Machine-learning estimates, not calculations

## orthorhombic NiGe(101) on top of hexagonal Hf5Al3N(10-10)
ML-predicted r2SCAN+rVV10 results
work of separation W_sep: 3.37 J m⁻²

## Pnma NiSi(011) on Immm Na2PtO2(011)
ML-predicted r2SCAN+rVV10 results
remark: this method failed a lab check: work of separation
work of separation W_sep: 1.63 J m⁻²

## orthorhombic CuTe(001) on top of hexagonal Ti2AlC(0001)
ML-predicted r2SCAN+rVV10 results
work of separation W_sep: 2.47 J m⁻²

## orthorhombic Pd3S(001) on top of scheelite-type CaZnF4(101)
ML-predicted r2SCAN+rVV10 results
remark: this method failed a lab check: work of separation
work of separation W_sep: 0.75 J m⁻²

## P4/nmm BaHCl(001) on F-43m CdSe(110)
ML-predicted r2SCAN+rVV10 results
work of separation W_sep: 0.26 J m⁻²

## M-LiTa3O8(010) on top of cubic YN(100)
ML-predicted r2SCAN+rVV10 results
work of separation W_sep: 1.84 J m⁻²

## C15 YPt2(110) on top of D03 LaMg3(100)
ML-predicted r2SCAN+rVV10 results
work of separation W_sep: 3.1 J m⁻²

## Ir(001)/YVO4(110)
ML-predicted r2SCAN+rVV10 results
remark: this method failed a lab check: a work of adhesion's change between two substrates
work of separation W_sep: 1.31 J m⁻²

## cubic LaPd3(111) on top of L21 Co2FeAl(111)
ML-predicted r2SCAN+rVV10 results
work of separation W_sep: 3.03 J m⁻²

## hexagonal V2AlC(0001) on top of orthorhombic PdGe(011)
ML-predicted r2SCAN+rVV10 results
work of separation W_sep: 3.39 J m⁻²

## monoclinic TaSb2(001) on top of hexagonal LaSeF(0001)
ML-predicted r2SCAN+rVV10 results
remark: this method failed a lab check: work of separation
work of separation W_sep: 0.65 J m⁻²

## La(001)/LiGaO2(100)
ML-predicted r2SCAN+rVV10 results
remark: this method failed a lab check: a work of adhesion's change between two substrates
work of separation W_sep: 2.48 J m⁻²